Predictions of a model fitted to DFT for materials that may not exist

With ML-r2SCAN shifted to the HSE06 gap, we obtain for FeH5Na3 in Cmcm a direct-transition absorption onset at α = 1 × 10⁴ cm⁻¹ of 2.93 eV.

With ML-r2SCAN meta-GGA, we obtain for AsBiC2Zr4 in P-6m2 a mean phonon frequency of 242 cm^-1.